Q: What does ML-r²SCAN+rVV10 with HSE06 band edges give for Mn on Zn's site in Sr2ZnBiP (space group P21/m) (remark: further charges may be stable)?
A: The (0/-) CTL above the VBM is 0.65 eV.

Task: estimate the ML-HSE06 result for Ni on Hf's site in Hf2(CN2)N2 (space group P-3m1) (remark: further charges may be stable).
Answer: (0/-) CTL above the VBM 0.62 eV

Q: What does ML-r²SCAN give for Zr3InN5 (space group P21/m, monoclinic)?
A: The formation energy per atom is -1.34 eV per atom.

Task: estimate the ML-r²SCAN result for the neutral point defect V_Cu in InCuCs2F7 (space group C2/c, monoclinic) (copper chemical potential at its upper limit).
Answer: ΔEf 3.56 eV